Machine-learning estimates, not calculations

* Pm-3m HoTl(110) on Cmmm CdUO4(010): ML-r2SCAN+rVV10 (remark: this method failed a lab check: work of separation) work of interfacial separation 2.5 J m⁻²